Machine-learning estimates, not calculations

{"compound": "orthorhombic NbB (010) on hexagonal SrPd₅ (101̄0)", "method": "ML-predicted r²SCAN+rVV10", "work of separation [J/m²]": 4.8}
{"compound": "α2-Ti₃Al (101̄0) on D022 NbGa₃ (101)", "method": "ML-predicted r²SCAN+rVV10", "work of separation [J/m²]": 3.9}
{"compound": "Fd-3m LaNi2(111) on Fd-3m LiGa(111)", "method": "ML-predicted r²SCAN+rVV10", "work of separation [J/m²]": 1.8}
{"compound": "fcc Pt (110) on cubic TbNiSb (110)", "method": "ML-predicted r²SCAN+rVV10", "remark": "this method failed a lab check: work of separation", "work of separation [J/m²]": 3.7}
{"compound": "Fd-3m MgCu2(110) on Fd-3m Bi2Ru2O7(100)", "method": "ML-predicted r²SCAN+rVV10", "work of separation [J/m²]": 2.8}
{"compound": "P63/mmc Lu(0001) on R-3m RbYS2(11-20)", "method": "ML-predicted r²SCAN+rVV10", "remark": "this method failed a lab check: work of separation", "work of separation [J/m²]": 1.3}
{"compound": "β-Ta₂N (101̄0) on β-WP₂ (010)", "method": "ML-predicted r²SCAN+rVV10", "work of separation [J/m²]": 3}
{"compound": "P63/mmc Li3P(10-10) on P63/m Si3N4(10-10)", "method": "ML-predicted r²SCAN+rVV10", "work of separation [J/m²]": 2.3}
{"compound": "cubic La (110) on tetragonal ZnP₂ (001)", "method": "ML-predicted r²SCAN+rVV10", "remark": "this method failed a lab check: work of separation", "work of separation [J/m²]": 2}
{"compound": "cubic TiC (100) on monoclinic LaTaO₄ (100)", "method": "ML-predicted r²SCAN+rVV10", "remark": "this method failed a lab check: work of separation", "work of separation [J/m²]": 0.8}
{"compound": "cubic YZn (110) on monoclinic GaTe (201̄)", "method": "ML-predicted r²SCAN+rVV10", "remark": "this method failed a lab check: work of separation", "work of separation [J/m²]": 0.7}
{"compound": "I4/mcm Ta2Si(101) on R-3m MoB2(10-14)", "method": "ML-predicted r²SCAN+rVV10", "work of separation [J/m²]": 4.3}
{"compound": "Pm-3m ThRh3(110) on P-6m2 WN(0001)", "method": "ML-predicted r²SCAN+rVV10", "work of separation [J/m²]": 5.6}
{"compound": "hexagonal Zr₅Si₃ (101̄0) on trigonal Si₃N₄ (101̄0)", "method": "ML-predicted r²SCAN+rVV10", "remark": "this method failed a lab check: work of separation", "work of separation [J/m²]": 3.8}
{"compound": "F-43m AlSb(110) on R-3m RbNdSe2(10-14)", "method": "ML-predicted r²SCAN+rVV10", "work of separation [J/m²]": 0.5}
{"compound": "hexagonal TlInS₂ (0001) on monoclinic HfO₂ (101̄)", "method": "ML-predicted r²SCAN+rVV10", "work of separation [J/m²]": 0.3}
{"compound": "L12 HfIr₃ (100) on pyrochlore La₂Sn₂O₇ (100)", "method": "ML-predicted r²SCAN+rVV10", "remark": "this method failed a lab check: work of separation", "work of separation [J/m²]": 2.3}
{"compound": "cubic ScAl₃ (100) on tetragonal TiAl (110)", "method": "ML-predicted r²SCAN+rVV10", "work of separation [J/m²]": 3.9}
{"compound": "hcp Os (0001) on monoclinic SrBi₂O₄ (100)", "method": "ML-predicted r²SCAN+rVV10", "remark": "this method failed a lab check: work of separation", "work of separation [J/m²]": 1.1}
{"compound": "Cmcm KCuO2(010) on Pm-3m BaSnO3(100)", "method": "ML-predicted r²SCAN+rVV10", "work of separation [J/m²]": 0.9}
{"compound": "tetragonal InGaAs₂ (112) [zincblende (110)] on orthorhombic TlI (010)", "method": "ML-predicted r²SCAN+rVV10", "work of separation [J/m²]": 0.3}
{"compound": "cubic PdCu₃ (100) on tetragonal ZrO₂ (100)", "method": "ML-predicted r²SCAN+rVV10", "remark": "this method failed a lab check: work of separation", "work of separation [J/m²]": 1.5}
{"compound": "hexagonal GaN (112̄0) on orthorhombic BaAu₂P₄ (001)", "method": "ML-predicted r²SCAN+rVV10", "work of separation [J/m²]": 1.4}
{"compound": "P-31c Ti3O(0001) on Pmc21 AlInN2(100) [wurtzite (11-20)]", "method": "ML-predicted r²SCAN+rVV10", "remark": "this method failed a lab check: work of separation", "work of separation [J/m²]": 4}
{"compound": "cubic LaPb₃ (110) on rhombohedral BaSiF₆ (101̄0)", "method": "ML-predicted r²SCAN+rVV10", "remark": "this method failed a lab check: work of separation", "work of separation [J/m²]": 0.6}
{"compound": "tetragonal Hf₅Te₄ (100) on hexagonal NiSb (101̄0)", "method": "ML-predicted r²SCAN+rVV10", "work of separation [J/m²]": 1.3}
{"compound": "orthorhombic ZrSi (010) on hexagonal LaGa₂ (0001)", "method": "ML-predicted r²SCAN+rVV10", "work of separation [J/m²]": 2.3}
{"compound": "cubic CoGa (110) on emplectite BiCuS₂ (100)", "method": "ML-predicted r²SCAN+rVV10", "remark": "this method failed a lab check: work of separation", "work of separation [J/m²]": 1.4}
{"compound": "Fm-3m ZrB12(110) on R-3m RbErO2(10-14)", "method": "ML-predicted r²SCAN+rVV10", "remark": "this method failed a lab check: work of separation", "work of separation [J/m²]": 1.6}
{"compound": "Pm-3m YbIn(110) on I41md NbAs(103)", "method": "ML-predicted r²SCAN+rVV10", "work of separation [J/m²]": 1.9}
{"compound": "orthorhombic Ru₅Si₃ (010) on monoclinic Ni₃Sn₄ (100)", "method": "ML-predicted r²SCAN+rVV10", "work of separation [J/m²]": 3.7}
{"compound": "film of Pd (001) on La₂O₃ (0001) (A-type sesquioxide type)", "method": "ML-predicted r²SCAN+rVV10", "remark": "this method failed a lab check: a work of adhesion's change between two substrates", "work of separation [J/m²]": 1.3}